amorphous Ta53Al35Ti12 oxide by ML-r²SCAN with HSE06's shift (remark: a learned potential made the glass; this method failed a lab check) => predicted Tauc gap 4.51 eV
Ti2Co2Ir2GaAl (P2) by ML-r²SCAN => Drude plasma energy ħΩ_p 2.52 eV
a-In₁₃Ge₇Sb₁₁Te₆₉ (at.%) by ML-r²SCAN (remark: a learned potential made the glass) => static relative permittivity εr 33.9
C₈H₁₅N₅O₈ (P1̄) by ML-r²SCAN+rVV10 => bulk modulus K 20.2 GPa